Estimates, from a fitted model

For each compound: ML-estimated band gap [eV]; ML-estimated tensile modulus [GPa]; ML-estimated linear thermal expansion coefficient [10⁻⁶/K]
Mn(SO3)2 [P21/c]: 5.17 45 14.9
As3Pb2Br0.95Cl0.05O6: 3.18 49 18.6
CsIn5Cd4O12: 2.51 120 9.5
Zn0.48Cd2.52P2: 0.80 68 14.4
ZnSc2Se3.96S0.04: 1.39 72 10.4
Ga3Ag0.3Rb0.7GeSe7: 2.17 45 12.0
GaBiOF4 [I-4]: 4.45 76 13.3
Ge4Se7: 2.17 31 13.6
BaSeF [C2/m]: 2.10 54 19.2
Sb2S0.2Se2.8: 1.16 34 19.5
CsClO2F2: 6.82 13 49.6
SbBr0.15Cl2.85: 3.78 17 31.2
LiGaSnSe4: 2.20 39 11.3
CsIn0.24W1.76O6: 3.46 80 12.9
EuTlSiS4: 1.76 38 14.6
RbGdPtSe4: 1.21 40 19.4